Values estimated by a neural network:

- GeAsTeSe glass (atomic ratio Ge:As:Te:Se = 30:21:31:18): ML-DFT (r2SCAN) (remark: a learned potential made the glass) static relative permittivity εr 18.6
- monoclinic Zr6AuCS (P2_1/c, no. 14): ML-DFT (r2SCAN) Drude plasma energy ħΩ_p 2.14 eV
- rhombohedral Ba2MnAlSn4Rh4 (R3, no. 146), rhodium diffusion via vacancies, path: the easiest: ML-r2SCAN on a learned potential's paths diffusion barrier 1.81 eV
- tetragonal Nb3Ru4Al (P4/mmm, no. 123): ML-DFT (r2SCAN) ρ(300 K) 52 μΩ cm
- orthorhombic GdVCoB2 (Fmm2, no. 42): ML-DFT (r2SCAN) shear modulus μ 92 GPa
- orthorhombic Na3Ti2O2(PO4)2F (Fmm2, no. 42): ML-hybrid DFT (HSE06) estimated bandgap energy 4.67 eV
- amorphous Sb18Ge19Se30Te33: ML-r2SCAN+D3 (remark: a learned potential made the glass) energy of formation -0.07 eV per atom
- Sc2CoIn3 (P63/mmc), (20-21) surface: ML-DFT (r2SCAN) surface energy per unit area 1.09 J/m^2
- amorphous Sn69Ga26In5 oxide: ML-DFT (r2SCAN) (remark: a learned potential made the glass) static relative permittivity εr 14.1
- monoclinic Y5CaAg6 (C2, no. 5): ML-DFT (r2SCAN) enthalpy of formation -0.29 eV per atom
- TaTiNb2VCrTe8 (Pm): ML-DFT (r2SCAN) shear modulus μ 35.3 GPa
- AlNO glass (atomic ratio Al:N:O = 44:49:7, mass density 2.589 g cm⁻³): ML-DFT (r2SCAN) (remark: a learned potential made the glass) static relative permittivity εr 8.4